A fitted model's guesses for real and hypothetical materials (not calculations)

When the CaVSiO5(010) surface [Pm] (from the bulk band edges) is calculated with ML-r²SCAN+U, the ionization potential (IP) is 5.79 eV.
When the SnNbF6(001) surface [I4/mmm] (from the bulk band edges) is calculated with ML-DFT-HSE06, the ionization potential (IP) is 5.84 eV.
When the Nb2V4O9(10-10) surface [P-3c1] (from the bulk band edges) is calculated with ML-DFT-r2SCAN, the ionization potential (IP) is 3.54 eV.
We ran ML-r²SCAN+U on the KFe5O8(100) surface [P4_332] (from the bulk band edges) and found that its ionization potential (IP) is 5.21 eV.
We ran ML-DFT-HSE06 on the BaSn2O5(118) surface [I-4m2] (from the bulk band edges) and found that its ionization potential (IP) is 6.81 eV.
When the K2Ta3O5Cl7(01-11) surface [P3_221] (from the bulk band edges) is calculated with ML-DFT-r2SCAN, the ionization potential (IP) is 7.98 eV.
When the lithium disilicate(001) surface [Imm2] (from the bulk band edges) is calculated with ML-DFT-r2SCAN, the ionization potential (IP) is 5.91 eV.
We ran ML-DFT-r2SCAN on the PrAl2N3(010) surface [Cmc2_1] (from the bulk band edges) (remark: 4f levels left out) and found that its ionization potential (IP) is 3.89 eV.